Estimated by a model fitted to DFT

When the Sn (100)–O-terminated PdCoO₂ (0001) interface is calculated with ML-r²SCAN+rVV10 (remark: this method has passed no lab check, and failed one on pairs that react), the work of separation is 2.57 J/m^2.

We ran ML-r²SCAN+rVV10 on Ni (100) (Fm-3m) on top of TiAl₃ (112) (I4/mmm) and found that its work of separation is 4.35 J/m^2.

When Pnma TiSi(210) on Pnma TcP3(100) is calculated with ML-r²SCAN+rVV10 (remark: this method failed a lab check: work of separation), the work of separation is 2.59 J/m^2.

We ran ML-r²SCAN+rVV10 on Pm-3m VRh3(100) on C2/m NbTe2(10-1) and found that its work of separation is 2.14 J/m^2.

We ran ML-r²SCAN+rVV10 on SrTl (110) (Pm-3m) on top of Ba₃SnO (110) (Pm-3m) and found that its work of separation is 0.75 J/m^2.

When RbTbSe₂ (0001) (R-3m) on top of HfS₂ (0001) (P-3m1) is calculated with ML-r²SCAN+rVV10, the work of separation is 0.33 J/m^2.

When CaHCl (001) (P4/nmm) on top of As₂O₅ (100) (P2₁2₁2₁) is calculated with ML-r²SCAN+rVV10, the work of separation is 0.87 J/m^2.

We ran ML-r²SCAN+rVV10 on P-6m2 LiPd(0001) on P2/c ScTaO4(110) (remark: this method failed a lab check: work of separation) and found that its work of separation is 1.06 J/m^2.

We ran ML-r²SCAN+rVV10 on TaS₃ (10-2) (P2₁/m) on top of In (101) (I4/mmm) and found that its work of separation is 0.37 J/m^2.

We ran ML-r²SCAN+rVV10 on Mg (10-10) (P6₃/mmc) on top of PdCoO₂ (0001) (R-3m) and found that its work of separation is 4.57 J/m^2.

We ran ML-r²SCAN+rVV10 on HfRu (111) (Pm-3m) on top of ZrN (100) (Fm-3m) and found that its work of separation is 3.09 J/m^2.

We ran ML-r²SCAN+rVV10 on R-3m Bi(0001) on F-43m ZnTe(111)B (remark: this method failed a lab check: work of separation) and found that its work of separation is 0.39 J/m^2.

When MnBi (10-10) (P6₃/mmc) on top of Sc₂Te₃ (001) (Fddd) is calculated with ML-r²SCAN+rVV10 (remark: this method failed a lab check: work of separation), the work of separation is 0.97 J/m^2.

We ran ML-r²SCAN+rVV10 on NbB (111) (Cmcm) on top of LuS (100) (Fm-3m) and found that its work of separation is 2.73 J/m^2.

We ran ML-r²SCAN+rVV10 on Fd-3m La2Hf2O7(110) on R-3m KLaO2(10-14) and found that its work of separation is 1.02 J/m^2.

We ran ML-r²SCAN+rVV10 on P4/mmm CuAu(110) on Fm-3m Au(110) and found that its work of separation is 2.59 J/m^2.

When Fe (110) (Im-3m) on top of Ir (111) (Fm-3m) is calculated with ML-r²SCAN+rVV10, the work of separation is 5.65 J/m^2.

We ran ML-r²SCAN+rVV10 on Pm-3m NdCd(110) on R-3m CdCl2(0001) (remark: this method failed a lab check: work of separation) and found that its work of separation is 0.7 J/m^2.

When RhSi (100) (P2₁3) on top of HfGeO₄ (001) (I4₁/a) is calculated with ML-r²SCAN+rVV10 (remark: this method failed a lab check: work of separation), the work of separation is 1.08 J/m^2.

When Ti₃AlC (100) (Pm-3m) on top of KCl (100) (Fm-3m) is calculated with ML-r²SCAN+rVV10 (remark: this method failed a lab check: work of separation), the work of separation is 0.42 J/m^2.

When MnSb (10-11) (P6₃/mmc) on top of Ti₂N (110) (P4₂/mnm) is calculated with ML-r²SCAN+rVV10, the work of separation is 3.33 J/m^2.

When Ni₃Se₂ (10-11) (R32) on top of ThNi₂ (0001) (P6/mmm) is calculated with ML-r²SCAN+rVV10, the work of separation is 2.2 J/m^2.

When TiRu (111) (Pm-3m) on top of Na₃As (0001) (P6₃/mmc) is calculated with ML-r²SCAN+rVV10 (remark: this method failed a lab check: work of separation), the work of separation is 1.44 J/m^2.

We ran ML-r²SCAN+rVV10 on V₅Si₃ (100) (I4/mcm) on top of HgCdTe₂ (001) (P-4m2) [zincblende (100)] (remark: this method failed a lab check: work of separation) and found that its work of separation is 2.47 J/m^2.